## CaGaP2S6 (P-31c)
ML-r²SCAN+rVV10, quasi-harmonic to first order results
mean linear thermal expansion coefficient at 300 K from r2SCAN: 14.6 10⁻⁶/K

## Y4GeTeS2 (P2/m)
ML-r²SCAN results
average linear thermal expansion coefficient at 300 K: 11.5 10⁻⁶/K